Machine-learning estimates, not calculations

Compound  Case  Theory  Binding energy (positive if they attract) (P_Ga(0) + S_N(+1) → P_Ga–S_N(+1)) [eV]
wurtzite GaN  P substituting for Ga next to substitutional S on the N sublattice  ML-HSE06  0.91